A fitted model's guesses for materials that may not exist (not first-principles results).

When monoclinic AuPt₆Fe₆Cr (P2₁/c, no. 14) is calculated with ML-r2SCAN, the lowest bare plasma energy over all polarisations is 3.97 eV.
We ran ML-r2SCAN on Ho3CSe2 (I4mm) and found that its lowest bare plasma energy over all polarisations is 2.76 eV.